# Predictions of a model fitted to DFT for known or invented materials (not first-principles results)

Calculations on hexagonal Ti4SiAl [No. 194] with ML-DFT (r2SCAN) yield a T_Debye of 583 K. Calculations on monoclinic VNbLaBaO6 [No. 12] with ML-r2SCAN+U yield a T_Debye of 503 K. Calculations on orthorhombic Sn3Sr4O10 [No. 61] with ML-DFT (r2SCAN) yield a T_Debye of 473 K. Calculations on rhombohedral CaSrNI [No. 160] with ML-DFT (r2SCAN) yield a T_Debye of 293 K. With ML-DFT (r2SCAN), we obtain for orthorhombic Th7ZnCl12 [No. 38] a T_Debye of 176 K. Calculations on orthorhombic AsCuPdSe3 [No. 19] with ML-DFT (r2SCAN) yield a T_Debye of 223 K. With ML-DFT (r2SCAN), we obtain for tetragonal Au5Mg4Sr [No. 123] a T_Debye of 209 K. With ML-DFT (r2SCAN), we obtain for hexagonal Sn3Zn2Ca [No. 191] a T_Debye of 149 K. Calculations on tetragonal Pt6TaY [No. 123] with ML-DFT (r2SCAN) yield a T_Debye of 309 K. Calculations on monoclinic GdFeF5 [No. 14] with ML-r2SCAN+U yield a T_Debye of 331 K. With ML-r2SCAN+rVV10, we obtain for triclinic C7H5Br2NO [No. 2] a T_Debye of 245 K. Calculations on trigonal Si2NbO6 [No. 162] with ML-r2SCAN+U yield a T_Debye of 878 K. With ML-r2SCAN+rVV10, we obtain for BaCu6Bi2Pt10Rh [P4/nmm] a T_Debye of 230 K. With ML-DFT (r2SCAN), we obtain for orthorhombic CoF3 [No. 63] a T_Debye of 420 K. Calculations on cubic ZnPtPdTi [No. 216] with ML-DFT (r2SCAN) yield a T_Debye of 222 K. Calculations on hexagonal RhTaP [No. 189] with ML-DFT (r2SCAN) yield a T_Debye of 375 K. With ML-DFT (r2SCAN), we obtain for rhombohedral ZrSc4N2 [No. 166] a T_Debye of 435 K. With ML-r2SCAN+rVV10, we obtain for EuHg2As2 [P-3m1] a T_Debye of 185 K. Calculations on tetragonal CuNiAgSc [No. 119] with ML-DFT (r2SCAN) yield a T_Debye of 319 K. Calculations on monoclinic BeRaSiO4 [No. 8] with ML-DFT (r2SCAN) yield a T_Debye of 384 K. With ML-DFT (r2SCAN), we obtain for BaCu10As4 [C2/m] a T_Debye of 276 K. With ML-DFT (r2SCAN), we obtain for monoclinic CdKC3O6 [No. 15] a T_Debye of 298 K. With ML-r2SCAN+rVV10, we obtain for CaSrZnAsP [Cmc21] a T_Debye of 328 K. Calculations on Sr3GaNiN [P-6m2] with ML-r2SCAN+rVV10 yield a T_Debye of 211 K. Calculations on tetragonal RuY5 [No. 123] with ML-DFT (r2SCAN) yield a T_Debye of 254 K. With ML-DFT (r2SCAN), we obtain for VTaPt4 [Cmmm] a T_Debye of 314 K. With ML-DFT (r2SCAN), we obtain for tetragonal Mg5ZrCa4 [No. 123] a T_Debye of 319 K. With ML-r2SCAN+rVV10, we obtain for triclinic Sn4Ti5Ta2Mg5 [No. 1] a T_Debye of 326 K. With ML-r2SCAN+U, we obtain for monoclinic Sc2NiO5 [No. 11] a T_Debye of 651 K. Calculations on Ba2CoNb2O8 [P-1] with ML-r2SCAN+U yield a T_Debye of 368 K. With ML-DFT (r2SCAN), we obtain for monoclinic Bi3Au4Pd2 [No. 12] a T_Debye of 133 K. Calculations on Tb3Al5 [Cmcm] with ML-DFT (r2SCAN) yield a T_Debye of 285 K.